SnBr4·5H2O (C2/c) was studied in ML-DFT-HSE06, where its estimated VBM–CBM gap equals 3.64 eV.
Within ML-DFT-HSE06, Be8Sb7PbSn16P32 (P-4) is found to have an estimated VBM–CBM gap of 0.00 eV.
neodymium iridate (Nd₂Ir₂O₇) (I4, #79) was studied in ML-DFT-HSE06 (remark: 4f levels left out), where its estimated VBM–CBM gap equals 0.41 eV.
CoPaGe (F4̄3m, #216) was studied in ML-DFT-HSE06, where its estimated VBM–CBM gap equals 0.85 eV.
Cu₈CoAl₃Y₄Sr₈O₂₈ (P2₁, #4) was studied in ML-DFT-HSE06, where its estimated VBM–CBM gap equals 2.57 eV.
TaCu₂LiS₄ (P4̄2m, #111) was studied in ML-DFT-HSE06, where its estimated VBM–CBM gap equals 2.97 eV.
SmTlI (P4/nmm, #129) was studied in ML-HSE06+D3 (remark: 4f levels left out), where its estimated VBM–CBM gap equals 0.00 eV.
KGeNbO5 (Pna21) was studied in ML-GW (G0W0 from r²SCAN), where its estimated VBM–CBM gap equals 5.86 eV.
Within ML-DFT-HSE06, LuCs₉O₄ (R3̄m, #166) is found to have an estimated VBM–CBM gap of 0.00 eV.
C₁₃H₁₀IN₃O₇ (P1̄, #2) was studied in ML-DFT-HSE06, where its estimated VBM–CBM gap equals 2.96 eV.
ammonium carbamodithioate (NH₄CH₂NS₂) (Pca2₁, #29) was studied in ML-DFT-HSE06, where its estimated VBM–CBM gap equals 3.75 eV.
Within ML-DFT-HSE06, HfTl₂O₃ (Pnma, #62) is found to have an estimated VBM–CBM gap of 2.61 eV.
Within ML-DFT-HSE06, CrSc₂ZnO₆ (P2₁/c, #14) is found to have an estimated VBM–CBM gap of 2.38 eV.
Al₆MgBa₂Ge₂O₁₆ (C2, #5) was studied in ML-DFT-HSE06, where its estimated VBM–CBM gap equals 5.76 eV.
Within ML-DFT-HSE06, MgPTeO₆ (P3̄1c, #163) is found to have an estimated VBM–CBM gap of 0.00 eV.
Cd2SiGeN4 (Pna21) was studied in ML-QSGW, where its estimated VBM–CBM gap equals 3.41 eV.